Machine-learning estimates, not calculations

Formula & Functional & Remark & Interfacial work of separation [J/m^2] \\
\hline
TiGa$_3$(112)/TmAu(110) stack & estimated r²SCAN+rVV10 & - & 2.42 \\
ZrRu(100)/LaRh$_2$(111) stack & estimated r²SCAN+rVV10 & - & 3.16 \\
NdSe(100)/Mo$_3$Ga(110) stack & estimated r²SCAN+rVV10 & - & 2.49 \\
Cu(001) coating on MgF$_2$(101) & estimated r²SCAN+rVV10 & this method failed a lab check: a work of adhesion's change between two substrates & 0.49 \\
InGaSb$_2$(100) [zincblende (110)]/Zn$_2$V$_2$O$_7$(021) stack & estimated r²SCAN+rVV10 & - & 0.76 \\
Cr$_3$C$_2$(100)/Co$_2$FeAl(110) stack & estimated r²SCAN+rVV10 & - & 4.44 \\
Al(100)/HgIn(01-12) stack & estimated r²SCAN+rVV10 & - & 1.34 \\
R-3m MoB2(01-12) on Pm-3m YPt3(100) & estimated r²SCAN+rVV10 & - & 4.3 \\
SnSe$_2$(0001)/Ba$_3$MgNb$_2$O$_9$(0001) stack & estimated r²SCAN+rVV10 & - & 0.47 \\
P-421m BaTe3(001) on Fm-3m LiF(100) & estimated r²SCAN+rVV10 & - & 0.16 \\
TiN(100)/Li(111) stack & estimated r²SCAN+rVV10 & - & 1.36 \\
monoclinic BiVO$_4$(010)/Ca$_3$BiN(100) stack & estimated r²SCAN+rVV10 & - & 1.76 \\
Ta(110) coating on Bi$_2$O$_3$(−101) & estimated r²SCAN+rVV10 & this method failed a lab check: a work of adhesion's change between two substrates & 2.68 \\
Ta$_3$AlC$_2$(0001)/TaSi$_2$(0001) stack & estimated r²SCAN+rVV10 & - & 5.16 \\
I41/amd ScVO4(100) on F-43m BAs(111)A & estimated r²SCAN+rVV10 & - & 1.54 \\
PbS(110)/Ca$_2$Nb$_2$O$_7$(110) stack & estimated r²SCAN+rVV10 & - & 0.49 \\
Fm-3m TaN(100) on R-3m GeSb2Te4(0001) & estimated r²SCAN+rVV10 & this method failed a lab check: work of separation & 0.86 \\
I-42d ZnCN2(110) on C2/m In2Ge2O7(010) & estimated r²SCAN+rVV10 & - & 1 \\
tetragonal MoO$_2$(100)/RbLuSe$_2$(11-20) stack & estimated r²SCAN+rVV10 & this method failed a lab check: work of separation & 0.73 \\
Fd-3m Si(100) on P63/mmc LaSeF(10-10) & estimated r²SCAN+rVV10 & - & 0.79 \\
HfRu(110)/NbB(001) stack & estimated r²SCAN+rVV10 & - & 4.82 \\
ScAs(100)/Ti$_2$AlC(0001) stack & estimated r²SCAN+rVV10 & - & 3.22 \\
AgGaTe$_2$(101)/RbO(011) stack & estimated r²SCAN+rVV10 & - & 0.31 \\
Pm-3m MgAu(110) on Amm2 BaTiO3(010) & estimated r²SCAN+rVV10 & this method failed a lab check: work of separation & 1.36 \\
LuS(100)/ZnO(11-20) stack & estimated r²SCAN+rVV10 & this method failed a lab check: work of separation & 2.26 \\
TiAl(101)/monoclinic Ga$_2$O$_3$(100) stack & estimated r²SCAN+rVV10 & this method failed a lab check: work of separation & 1.41 \\
I4/m Nb5Se4(100) on Fm-3m SrF2(110) & estimated r²SCAN+rVV10 & this method failed a lab check: work of separation & 0.31 \\
Cu(110)/Cu$_2$SiS$_3$(010) stack & estimated r²SCAN+rVV10 & this method failed a lab check: work of separation & 1.7 \\
Pd$_7$Se$_4$(010)/CaSb$_2$O$_6$(10-11) stack & estimated r²SCAN+rVV10 & this method failed a lab check: work of separation & 0.95 \\
PrH$_2$(111)/CuGaSe$_2$(101) stack & estimated r²SCAN+rVV10 & this method failed a lab check: work of separation & 1.32 \\
Fm-3m CdO(100) on R-3m KLaTe2(10-14) & estimated r²SCAN+rVV10 & - & 0.77 \\
ZrTe$_2$(0001)/Li$_3$N(10-10) stack & estimated r²SCAN+rVV10 & this method failed a lab check: work of separation & 0.57 \\